Task: estimate the ML-DFT (r2SCAN) result for the (110) face of SnMn3 (space group #47).
Answer: r²SCAN adsorption energy of C 1.6 eV

Task: estimate the ML-DFT (r2SCAN) result for the (110) face of Heusler AlPt2Sc.
Answer: r²SCAN adsorption energy of H -0.4 eV

Task: estimate the ML model of the study of adsorption in HSE06 (starting from r2SCAN+rVV10's structures) result for the (10-14) surface of PdLi (space group R-3m).
Answer: adsorption energy E_ads of H at the HSE06 level -0.7 eV

Task: estimate the ML model of the study of adsorption in HSE06+D4 (starting from r2SCAN's structures) result for the (310) face of ZrW4Ge10 (space group #87).
Answer: Cl* adsorption energy ΔE_ads (hybrid DFT, HSE06+D4) -1.7 eV

Task: estimate the ML-DFT (r2SCAN) result for the (10-11) face of Mo2Cr2Te5 (space group #194).
Answer: r²SCAN adsorption energy of H -0.1 eV

Q: What does an ML model of the study of adsorption in HSE06+D4 (starting from r2SCAN+rVV10's structures) give for the (100) face of Ga2LaP3 (space group #11)?
A: The O* adsorption energy ΔE_ads (hybrid DFT, HSE06+D4) is -0.1 eV.

Q: What does ML-BEEF-vdW, on RPBE's structures give for the (10-10) surface of PdNi (space group P63/mmc)?
A: The adsorption energy ΔE_H calculated with the BEEF-vdW functional is -0.3 eV.

Task: estimate the ML model of the study of adsorption in HSE06+D4 (starting from r2SCAN's structures) result for the (001) face of Ga2Zn10Mg (space group #69).
Answer: HSE06-D4 adsorption energy of OH -0.6 eV

Task: estimate the ML-RPBE result for the (201) surface of Nb2Rh5 (space group C2/m).
Answer: CH3 adsorption energy (RPBE) 0.4 eV

Q: What does ML-RPBE give for the (13-2) face of ZnV2Si3 (space group #1)?
A: The CO adsorption energy (RPBE) is -1.4 eV.

Task: estimate the ML-DFT (r2SCAN) result for the (112) face of Sn3Pd4YSr2 (space group #115).
Answer: NH3 adsorption energy (r2SCAN) -1.1 eV

Q: What does ML-DFT (r2SCAN) give for the (111) face of Co3Pt3C (space group #227)?
A: The HCOO adsorption energy (r2SCAN) is -1.7 eV.

Task: estimate the ML-RPBE result for the (116) face of Cu2ThGe2 (space group #139).
Answer: adsorption energy of atomic hydrogen at the GGA-RPBE level -0.1 eV

Task: estimate the ML-RPBE result for the (0001) face of Pd3Te4 (space group #166).
Answer: adsorption energy of atomic hydrogen at the GGA-RPBE level 0.4 eV

Q: What does ML-RPBE give for the (11-3) face of Ni3TiGe2 (space group #12)?
A: The adsorption energy of atomic hydrogen at the GGA-RPBE level is -0.6 eV.

Task: estimate the ML-RPBE result for the (01-12) surface of PaHfW (space group P3m1).
Answer: adsorption energy of atomic hydrogen at the GGA-RPBE level -0.8 eV